Machine-learning estimates, not calculations

ML-predicted HSE06 hybrid DFT gives the Al-Si pair (Al_Si–Si_i) in alpha-quartz O2Si an association energy (EF at the CBM, positive if bound) of -0.55 eV. surrogate HSE06 hybrid DFT predicts that the Hf-Zr pair (Hf_O–Zr_Hf) in monoclinic HfO2 has an association energy (Hf_O^{0} + Zr_Hf^{0} → (Hf_O-Zr_Hf)^{0}, positive if bound) of 0.33 eV.